Machine-learning estimates, not calculations

1. Y2BiO2 (001) (I4/mmm)/SrGa4 (112) (I4/mmm) stack: ML-predicted r2SCAN+rVV10 ideal work of separation 1.73 J m⁻²
2. ScPt3 (100) (Pm-3m)/AgCl (100) (Fm-3m) stack: ML-predicted r2SCAN+rVV10 (remark: this method failed a lab check: work of separation) ideal work of separation 1.83 J m⁻²
3. YB6 (111) (Pm-3m)/Pd3Sn (111) (Pm-3m) stack: ML-predicted r2SCAN+rVV10 ideal work of separation 2.84 J m⁻²
4. RbF (100) (Fm-3m)/La3TaO7 (001) (Cmcm) stack: ML-predicted r2SCAN+rVV10 ideal work of separation 0.55 J m⁻²
5. Fddd SrN6(011) on Fddd Ag2SeO4(011): ML-predicted r2SCAN+rVV10 ideal work of separation 0.79 J m⁻²
6. Ru (0001)/GaN (11−20): ML-predicted r2SCAN+rVV10 (remark: this method failed its lab check) ideal work of separation 2.53 J m⁻²
7. TaO2 (100) (P42/mnm)/LaRhO3 (110) (Pnma) stack: ML-predicted r2SCAN+rVV10 (remark: this method failed a lab check: work of separation) ideal work of separation 1.59 J m⁻²
8. Pr2O2Se (0001) (P-3m1)/InN (0001)A (P63mc) stack: ML-predicted r2SCAN+rVV10 ideal work of separation 1.94 J m⁻²
9. SmRh (100) (Pm-3m)/SrNbO3 (101) (Pnma) stack: ML-predicted r2SCAN+rVV10 ideal work of separation 3.09 J m⁻²
10. PtTe (0001) (R-3m)/AuSn4 (010) (Ccce) stack: ML-predicted r2SCAN+rVV10 ideal work of separation 0.51 J m⁻²
11. Sr(001) on MoSi2(001) (molybdenum disilicide structure): ML-predicted r2SCAN+rVV10 (remark: this method has passed no lab check, and failed one on pairs that react) ideal work of separation 2.08 J m⁻²
12. Pnma Nb2C(100) on Pnma BaI2(001): ML-predicted r2SCAN+rVV10 (remark: this method failed a lab check: work of separation) ideal work of separation 1 J m⁻²
13. ZnO (0001)A (P63mc)/Ag2MoO4 (111) (Fd-3m) stack: ML-predicted r2SCAN+rVV10 ideal work of separation 1.2 J m⁻²
14. Ge (111) (Fd-3m)/K2PtCl6 (100) (Fm-3m) stack: ML-predicted r2SCAN+rVV10 ideal work of separation 0.35 J m⁻²
15. HfTe3 (001) (P21/m)/Pt3Ge2 (001) (Pnma) stack: ML-predicted r2SCAN+rVV10 ideal work of separation 0.73 J m⁻²
16. TiC (100) (Fm-3m)/PtGe2 (110) (Pnnm) stack: ML-predicted r2SCAN+rVV10 ideal work of separation 1.87 J m⁻²
17. I4/m Nb5Te4(110) on Fd-3m LuRh2(100): ML-predicted r2SCAN+rVV10 ideal work of separation 1.89 J m⁻²
18. Ni3N (11-21) (P6322)/Mg (10-11) (P63/mmc) stack: ML-predicted r2SCAN+rVV10 ideal work of separation 2.97 J m⁻²
19. TbZn (111) (Pm-3m)/InTe (100) (Fm-3m) stack: ML-predicted r2SCAN+rVV10 ideal work of separation 2.31 J m⁻²
20. ErAs (100) (Fm-3m)/MgAg (111) (Pm-3m) stack: ML-predicted r2SCAN+rVV10 ideal work of separation 1.35 J m⁻²
21. Yb (110) (Fm-3m)/Hf3Ge2 (100) (P4/mbm) stack: ML-predicted r2SCAN+rVV10 ideal work of separation 2.1 J m⁻²
22. Cu (111) (Fm-3m)/PbTe (110) (Fm-3m) stack: ML-predicted r2SCAN+rVV10 (remark: this method failed a lab check: work of separation) ideal work of separation 1.24 J m⁻²
23. LaInO3 (110) (Pnma)/ScAlN2 (100) (Pmc21) [wurtzite (11-20)] stack: ML-predicted r2SCAN+rVV10 ideal work of separation 2.54 J m⁻²
24. Fm-3m Th(111) on C2/m Pt3Si(110): ML-predicted r2SCAN+rVV10 ideal work of separation 4.1 J m⁻²